Output of a DFT surrogate for materials that may not exist (not first-principles results)

## LiGe2Sb (P2/c)
ML-DFT (r2SCAN) results
density ρ: 4.9 g/cc

## C32H28AlN4O8 (P-1)
ML-r2SCAN+rVV10 results
density ρ: 1.5 g/cc

## AgZr(SO4)2 (C2/m)
ML-r2SCAN+U results
density ρ: 3.7 g/cc

## NiSn2F6 (P-3)
ML-r2SCAN+U+rVV10 results
density ρ: 5.3 g/cc